Surrogate-model predictions

| Formula | Symmetry | Case | Functional | Remark | (8+/6+) level relative to the valence band maximum [eV] |
|---|---|---|---|---|---|
| polar orthorhombic hafnium oxide | Pca21 | Cr_{i}-Si_{O} complex | ML-estimated DFT-HSE06 | shallow levels aren't counted | 1.87 |